Crystal, Symmetry, System, Method, Remark, Transition level above valence band (+1/0) [eV]
Ba₄MgC₂N₆, Ccc2, Ba-site Tb (Tb_Ba), ML-HSE06, further charges may be stable; 4f levels left out, 2.5